| crystal | method | remark | work per unit area to separate the interface into two free surfaces [J/m²] |
|---|---|---|---|
| HoN(100) covered by AlAs(110) | ML-r2SCAN+rVV10 | this method failed a lab check | 0.83 |
| Fm-3m HfC(100) on I-42d CuInSe2(101) | ML-r2SCAN+rVV10 | this method failed a lab check | 0.88 |
| R-3m TlSbTe2(10-14) on P-3m1 La2O3(0001) | ML-r2SCAN+rVV10 | this method failed a lab check | 0.48 |
| Fm-3m Co2MnGa(110) on Pm-3m PbTiO3(110) | ML-r2SCAN+rVV10 | this method failed a lab check | 1.66 |
| SbI3(01-12) covered by SrPd5(0001) | ML-r2SCAN+rVV10 | this method failed a lab check | 1.66 |
| Bi2SiO5(100) covered by Y2MoO6(100) | ML-r2SCAN+rVV10 | this method failed a lab check | 1.51 |
| InN(10-10) covered by In(101) | ML-r2SCAN+rVV10 | this method failed a lab check | 1.68 |
| cubic GeTe(110) covered by Sr2TiO4(001) | ML-r2SCAN+rVV10 | this method failed a lab check | 0.58 |
| P63/mmc Ti3AlC2(0001) on Pm-3m MgPd(111) | ML-r2SCAN+rVV10 | this method failed a lab check | 3.66 |
| ZnSe(110) covered by Fe3O4(111) | ML-r2SCAN+rVV10 | this method failed a lab check | 0.94 |
| c-BN(111)A covered by K(100), coincidence cell 4 | ML-r2SCAN+rVV10 | this method failed a lab check | 0.99 |
| P-6m2 WC(10-10) on Pm-3m ScPd3(100) | ML-r2SCAN+rVV10 | this method failed a lab check | 4.24 |
| Ni3C(01-12) covered by Sb2Se3(100) | ML-r2SCAN+rVV10 | this method failed a lab check | 2.26 |
| rhombohedral Ga2O3(0001) covered by ScPt3(111) | ML-r2SCAN+rVV10 | this method failed a lab check | 1.89 |
| In4Sn3O12(01-1) covered by Ge(100) | ML-r2SCAN+rVV10 | this method failed a lab check | 1.53 |
| Mg2Sn(111) covered by CaHI(001) | ML-r2SCAN+rVV10 | this method failed a lab check | 0.25 |